Surrogate-model predictions for possibly hypothetical materials (not simulated directly).

We ran ML-r2SCAN+rVV10 on a-Ta0.57Lu0.43O0.83N0.83 (remark: a learned potential made the glass) and found that its formation energy is -2.41 eV/atom.

We ran ML-r2SCAN+rVV10 on amorphous Y2O3-doped SiO2 (11.7 mol% Y2O3) (remark: a learned potential made the glass) and found that its Young's modulus is 72 GPa.